Estimated by a model fitted to DFT

ML-r2SCAN+rVV10 predicts that Fm-3m HfC(100) on Fm-3m Ni(100) has a W_sep of 3.09 J m-2.
ML-r2SCAN+rVV10 gives TiSi2-type RuAl2 (001) on top of β-PbF2 (111) a W_sep of 0.93 J m-2.
ML-r2SCAN+rVV10 gives B2 TbMg (110) on top of MoSi2-type TaNi2 (110) a W_sep of 3.18 J m-2.
ML-r2SCAN+rVV10 gives monoclinic CoGe (100) on top of α2-Ti3Al (10-10) a W_sep of 4.28 J m-2.
ML-r2SCAN+rVV10 predicts that pyrochlore Bi2Ir2O7 (100) on top of cubic Fe (110) has a W_sep of 2.3 J m-2.
ML-r2SCAN+rVV10 predicts that Cmcm FeAl6(100) on Cmcm Hf3AlN(010) has a W_sep of 3.63 J m-2.
ML-r2SCAN+rVV10 predicts that tetragonal CuAl2 (110) on top of tetragonal Nb5Se4 (110) has a W_sep of 1.31 J m-2.
ML-r2SCAN+rVV10 predicts that Pm-3m HoTl(100) on Pnma CaTiO3(001) (remark: this method failed a lab check: work of separation) has a W_sep of 2.19 J m-2.
ML-r2SCAN+rVV10 gives layered antiperovskite Na4OI2 (001) on top of rhombohedral CuAlO2 (11-20) a W_sep of 0.58 J m-2.
ML-r2SCAN+rVV10 gives MAX-phase Ti2GaN (10-10) on top of α-Pt2Si (112) a W_sep of 2.11 J m-2.
ML-r2SCAN+rVV10 predicts that C15 ZrW2 (111) on top of orthorhombic Mo2C (010) has a W_sep of 5.42 J m-2.
ML-r2SCAN+rVV10 gives cubic Mo3Si (110) on top of cubic Cu3NbS4 (110) (remark: this method failed a lab check: work of separation) a W_sep of 2.75 J m-2.
ML-r2SCAN+rVV10 gives hexagonal Tm (10-10) on top of monoclinic LaNbO4 (010) (remark: this method failed a lab check: work of separation) a W_sep of 1.91 J m-2.
ML-r2SCAN+rVV10 gives tetragonal FePd (001) on top of cubic Nb3Pt (100) a W_sep of 4.88 J m-2.
ML-r2SCAN+rVV10 predicts that P-62m Pd2Ge(10-10) on P42/mnm IrO2(110) has a W_sep of 2.26 J m-2.
ML-r2SCAN+rVV10 gives Fdd2 Ba3P4(010) on I-42d CuGaS2(101) a W_sep of 0.94 J m-2.
ML-r2SCAN+rVV10 predicts that orthorhombic Pd3Te2 (021) on top of tetragonal CuAu (110) has a W_sep of 2.06 J m-2.
ML-r2SCAN+rVV10 gives half-Heusler LiZnP (110) on top of trigonal Cs2PtC2 (10-10) a W_sep of 0.32 J m-2.
ML-r2SCAN+rVV10 gives Pm-3m VRh3(110) on P2/c ScNbO4(110) (remark: this method failed a lab check: work of separation) a W_sep of 1.97 J m-2.
ML-r2SCAN+rVV10 predicts that the SrMoO4 (001)/Li (110) interface (remark: this method failed a lab check: a work of adhesion's change between two substrates) has a W_sep of 1.23 J m-2.
ML-r2SCAN+rVV10 predicts that cubic TaN (100) on top of tetragonal Cu2ZnSiTe4 (001) (remark: this method failed a lab check: work of separation) has a W_sep of 1.06 J m-2.
ML-r2SCAN+rVV10 predicts that Fm-3m CeO2(110) on Pmc21 AlInN2(100) [wurtzite (11-20)] has a W_sep of 1.55 J m-2.
ML-r2SCAN+rVV10 gives hexagonal VP (10-10) on top of L12 NbRh3 (100) a W_sep of 4.01 J m-2.
ML-r2SCAN+rVV10 gives hexagonal BaAgP (10-10) on top of ε-GaSe (0001) a W_sep of 0.33 J m-2.
ML-r2SCAN+rVV10 predicts that γ-AgI (110) on top of cubic BAs (110) has a W_sep of 0.58 J m-2.
ML-r2SCAN+rVV10 gives fcc Rh (100) on top of cubic Mo3Ge (100) a W_sep of 5.51 J m-2.
ML-r2SCAN+rVV10 gives bcc K (111) on top of monoclinic CoGe (100) a W_sep of 1.31 J m-2.
ML-r2SCAN+rVV10 gives orthorhombic HfTe5 (010) on top of L21 Co2FeAl (111) a W_sep of 1.76 J m-2.
ML-r2SCAN+rVV10 gives wurtzite-derived Mg2PN3 (100) on top of TiSi2-type RuAl2 (111) a W_sep of 1.74 J m-2.
ML-r2SCAN+rVV10 predicts that cubic Fe (111) on top of CsCl-type TmTl (111) has a W_sep of 3.02 J m-2.
ML-r2SCAN+rVV10 predicts that tetragonal Th2N2Te (101) on top of orthorhombic Na2PtO2 (011) has a W_sep of 0.98 J m-2.
ML-r2SCAN+rVV10 predicts that tetragonal MnIr (101) on top of wurtzite-derived Mg2PN3 (100) (remark: this method failed a lab check: work of separation) has a W_sep of 1.67 J m-2.